Estimated by a model fitted to DFT

Cmcm NiB(010) on Cmce Ga(111) was studied in ML-r2SCAN+rVV10, where its work of separation equals 2.21 J/m².
Within ML-r2SCAN+rVV10, I-42m Zr3GeO8(001) on F-43m LiZnN(110) is found to have a work of separation of 1.19 J/m².
a Cu<sub>3</sub>Au (100)/ZrH<sub>2</sub> (112) junction was studied in ML-r2SCAN+rVV10, where its work of separation equals 2.46 J/m².
an AlGaAs<sub>2</sub> (112) [zincblende (110)]/NaInSe<sub>2</sub> (10-14) junction was studied in ML-r2SCAN+rVV10, where its work of separation equals 0.61 J/m².
Within ML-r2SCAN+rVV10, a LaS (100)/Pd<sub>3</sub>Sn (111) junction is found to have a work of separation of 1.98 J/m².
a W<sub>5</sub>Si<sub>3</sub> (100)/Zr<sub>9</sub>S<sub>2</sub> (001) junction was studied in ML-r2SCAN+rVV10, where its work of separation equals 4.19 J/m².
a PaAs (100)/CoGe (001) junction was studied in ML-r2SCAN+rVV10, where its work of separation equals 3.21 J/m².
Within ML-r2SCAN+rVV10, a TiB (001)/RuSb<sub>2</sub> (110) junction (remark: this method failed a lab check: work of separation) is found to have a work of separation of 2.35 J/m².
Within ML-r2SCAN+rVV10, a Ru (0001)/Sr<sub>2</sub>B<sub>2</sub>O<sub>5</sub> (101) junction (remark: this method failed a lab check: work of separation) is found to have a work of separation of 0.55 J/m².
Sr(111) on TiSi2(010) (C49 structure) was studied in ML-r2SCAN+rVV10 (remark: this method has passed no lab check, and failed one on pairs that react), where its work of separation equals 1.81 J/m².
a Ca<sub>3</sub>VN<sub>3</sub> (010)/ZrSe<sub>2</sub> (0001) junction was studied in ML-r2SCAN+rVV10, where its work of separation equals 0.89 J/m².
Within ML-r2SCAN+rVV10, a Nb<sub>3</sub>Se<sub>4</sub> (10-10)/NiAs (10-11) junction is found to have a work of separation of 1.65 J/m².
a Co<sub>2</sub>B (211)/Cs (110) junction was studied in ML-r2SCAN+rVV10, where its work of separation equals 1 J/m².
a tetragonal YSi<sub>2</sub> (001)/BaNbO<sub>3</sub> (100) junction was studied in ML-r2SCAN+rVV10, where its work of separation equals 2.14 J/m².
Within ML-r2SCAN+rVV10, Pm-3m TiRe(110) on Fm-3m ScS(100) is found to have a work of separation of 2.54 J/m².
Within ML-r2SCAN+rVV10, Im-3m Nb(111) on P63/mmc SrIn2P2(0001) (remark: this method failed a lab check: work of separation) is found to have a work of separation of 2.91 J/m².
Within ML-r2SCAN+rVV10, R-3 Ba2BiSbO6(0001) on P-3m1 Mg3Nb6O11(0001) is found to have a work of separation of 2.27 J/m².
Within ML-r2SCAN+rVV10, Pm-3m FeNi3(110) on Pnma Sr3GeO(100) (remark: this method failed a lab check: work of separation) is found to have a work of separation of 1.57 J/m².
Within ML-r2SCAN+rVV10, a HfC (100)/RuB<sub>2</sub> (001) junction is found to have a work of separation of 2.54 J/m².
a Mg (0001)/MgV<sub>2</sub>O<sub>6</sub> (001) junction was studied in ML-r2SCAN+rVV10 (remark: this method failed a lab check: work of separation), where its work of separation equals 1.2 J/m².
Fm-3m Fe3Si(110) on I-42d ZnGeP2(110) was studied in ML-r2SCAN+rVV10 (remark: this method failed a lab check: work of separation), where its work of separation equals 2.35 J/m².
a LaCd (100)/MnPt (101) junction was studied in ML-r2SCAN+rVV10, where its work of separation equals 2.79 J/m².
an YNi<sub>2</sub> (100)/YAlO<sub>3</sub> (100) junction was studied in ML-r2SCAN+rVV10 (remark: this method failed a lab check: work of separation), where its work of separation equals 1.96 J/m².
Within ML-r2SCAN+rVV10, an Os (10-10)/CuGaSe<sub>2</sub> (101) junction (remark: this method failed a lab check: work of separation) is found to have a work of separation of 2.11 J/m².